{"formula": "FeGa2S4", "sg": "I-42m, #121", "case": "point defect S_Ga", "xc": "ML-r2SCAN with HSE06 band edges", "remark": "further charges may be stable", "transition level above valence band (0/-1) [eV]": 1.2}
{"formula": "O21S6Sb2", "sg": "P-1, #2", "case": "point defect Se_Sb", "xc": "ML-r2SCAN+rVV10 with HSE06 band edges", "remark": "further charges may be stable", "transition level above valence band (0/-1) [eV]": 2.7}
{"formula": "InAl3N4", "sg": "Cm", "case": "In vacancy", "xc": "ML-HSE06 hybrid DFT", "remark": "further charges may be stable", "transition level above valence band (0/-1) [eV]": 1.7}
{"formula": "Cu2MoS4", "sg": "P-42m", "case": "N on S's site", "xc": "ML-HSE06 hybrid DFT", "remark": "further charges may be stable", "transition level above valence band (0/-1) [eV]": 0.8}
{"formula": "F6HgPt", "sg": "R-3, #148", "case": "point defect Li_Hg", "xc": "ML-DD-RSH-CAM", "remark": "further charges may be stable", "transition level above valence band (0/-1) [eV]": 1.9}
{"formula": "ErInO3", "sg": "R3c, #161", "case": "point defect Sn_In", "xc": "ML-DD-RSH-CAM", "remark": "further charges may be stable; 4f levels left out", "transition level above valence band (0/-1) [eV]": 5.3}
{"formula": "AlN", "sg": "P63mc, #186", "case": "point defect Ca_Al", "xc": "ML-r2SCAN meta-GGA", "remark": "further charges may be stable", "transition level above valence band (0/-1) [eV]": 1.1}
{"formula": "F3In", "sg": "R-3c, #167", "case": "point defect Cu_In", "xc": "ML-r2SCAN with HSE06 band edges", "remark": "further charges may be stable", "transition level above valence band (0/-1) [eV]": 4.2}